1. nickel(111)/Nb$_6$S(100) [C2/c] interface: ML-r2SCAN+rVV10 (remark: this method failed a lab check) work of separation 4.25 J/m^2
2. diyttrium carbide on top of InAlAs$_2$(110): ML-r²SCAN specific interface energy γ$_i$ -1.41 J/m^2
3. SrSnO3/Ba0.5Sr0.5ZrO3 on PrScO3(001): an ML model of a dielectric-dependent hybrid + spin-orbit coupling (remark: this method failed a lab check) VBM of SrSnO$_3$ relative to Ba$_{0.5}$Sr$_{0.5}$ZrO$_3$ -0.18 eV
4. LaY$_7$ (I4/m, tetragonal): ML-r²SCAN ρ(300 K) 96 μΩ·cm
5. Mg$_2$AlCrTe$_2$Se$_2$ (I-42m, tetragonal), point defect N$_\text{Se}$: ML-HSE (remark: further charges may be stable) charge-state transition level (0/-) referenced to the VBM 0.26 eV
6. LuTaO$_4$ (I4$_1$md, tetragonal): ML-r2SCAN+U bulk elastic modulus 196 GPa
7. CsEuSiSe$_4$ (P2$_1$2$_1$2$_1$, orthorhombic), point defect Vac$_\text{Cs}$[0], Cs-rich: ML-r2SCAN+rVV10 energy of formation 4.17 eV
8. Sc$_{15}$Zn$_4$Ni$_5$ (Pm, monoclinic): ML-r²SCAN predicted band gap 0.00 eV
9. AgZn$_2$AlTe$_4$ (I-42m, tetragonal): ML-r2SCAN+rVV10 average lattice thermal conductivity κ$_L$ at room temperature without isotope scattering (Boltzmann transport equation, r2SCAN) 4.3 W m-1 K-1
10. Sn$_{0.33}$Zn$_{0.28}$Ga$_{0.24}$Si$_{0.15}$O$_x$ glass: ML-r²SCAN (remark: a learned potential made the glass) static dielectric constant 11.8
11. La$_2$Ta$_7$V$_7$CuSnPb$_7$ (Amm2, orthorhombic): ML-r²SCAN predicted band gap 0.00 eV
12. CsSb(PO4)2 (P-3): ML-r²SCAN electron effective mass m* 1.20 m_0